ML-r2SCAN gives Hf3Ta2Nb4Mo8 in C2/m a sunlight absorbed by an opaque piece of 34.1 %.
ML-r2SCAN predicts that Ca2Sc5Zn4 in C2/m has a sunlight absorbed by an opaque piece of 43.4 %.
ML-r2SCAN predicts that HfPdPt2 intermetallic in P4/mmm has a sunlight absorbed by an opaque piece of 44.9 %.
ML-r2SCAN predicts that Mg3Ag6In2 intermetallic in C2/m has a sunlight absorbed by an opaque piece of 25.4 %.
ML-r2SCAN predicts that RaIrO3 (radium iridium oxide) in P63mc has a sunlight absorbed by an opaque piece of 68.5 %.
ML-r2SCAN predicts that Ag6AuIn intermetallic in P-6m2 has a sunlight absorbed by an opaque piece of 15.0 %.
ML-r2SCAN+rVV10 gives La4Ce4TeAu2Se4S in Cm a sunlight absorbed by an opaque piece of 55.2 %.
ML-r2SCAN gives ZrInAsGe in Pmmm a sunlight absorbed by an opaque piece of 35.5 %.